Surrogate-model predictions

{"compound": "P4/mbm Nb3Si2(110) on P-3m1 ZrTe2(0001)", "method": "ML-estimated r²SCAN+rVV10", "ideal work of separation (W_sep) [J/m2]": 1.49}
{"compound": "P63/mmc Ti(0001) on Cmcm Ca3VN3(100)", "method": "ML-estimated r²SCAN+rVV10", "remark": "this method failed a lab check: work of separation", "ideal work of separation (W_sep) [J/m2]": 1.89}
{"compound": "Pmmn Cu3Sn(100) on Fm-3m Pd(100)", "method": "ML-estimated r²SCAN+rVV10", "ideal work of separation (W_sep) [J/m2]": 3.42}
{"compound": "SiO₂(101) [P4₁2₁2] covered by Rh(111)", "method": "ML-estimated r²SCAN+rVV10", "remark": "this method failed a lab check: work of separation", "ideal work of separation (W_sep) [J/m2]": 2.09}
{"compound": "Ba(110)/BaO(001) (rock salt structure) interface", "method": "ML-estimated r²SCAN+rVV10", "remark": "this method failed a lab check: a work of adhesion's change between two substrates", "separation work [J/m2]": 0.55}
{"compound": "Ag₂BaGeS₄(001) covered by AlN(101̄0)", "method": "ML-estimated r²SCAN+rVV10", "ideal work of separation (W_sep) [J/m2]": 1.02}
{"compound": "GaAs(110) covered by NbAs₂(201̄)", "method": "ML-estimated r²SCAN+rVV10", "remark": "this method failed a lab check: work of separation", "ideal work of separation (W_sep) [J/m2]": 0.98}
{"compound": "CaMg₂N₂(0001) covered by Rb₂P₃(001)", "method": "ML-estimated r²SCAN+rVV10", "ideal work of separation (W_sep) [J/m2]": 0.24}
{"compound": "ZnTe(110) covered by Mg₂Sn(110)", "method": "ML-estimated r²SCAN+rVV10", "ideal work of separation (W_sep) [J/m2]": 0.5}
{"compound": "Au(111) covered by TmIn₃(111)", "method": "ML-estimated r²SCAN+rVV10", "ideal work of separation (W_sep) [J/m2]": 2.22}
{"compound": "Fd-3m ZrMo2(111) on Fm-3m HfO2(111)", "method": "ML-estimated r²SCAN+rVV10", "remark": "this method failed a lab check: work of separation", "ideal work of separation (W_sep) [J/m2]": 1.78}
{"compound": "NdAlO₃(101̄1) covered by WS₂(0001)", "method": "ML-estimated r²SCAN+rVV10", "ideal work of separation (W_sep) [J/m2]": 0.39}